Estimates from a network trained on simulations for possibly hypothetical materials (not simulated directly):

monolayer Bi2Se3 on Pd(111) | ML-r2SCAN+rVV10 | unrelaxed work of adhesion: 1.56 J m-2
orthorhombic BaCu5Ga2 in Immm, no. 71 | ML-r²SCAN | plasma energy: 5.12 eV
triclinic ZnSb2O2F8 in P-1, no. 2 | ML-r2SCAN and r2SCAN+rVV10 | static ε_r: 5.91
tetragonal Li3Y2U2Tl9Se14 in I-42d, no. 122 | ML-r2SCAN+rVV10 | enthalpy of formation: -1.10 eV/atom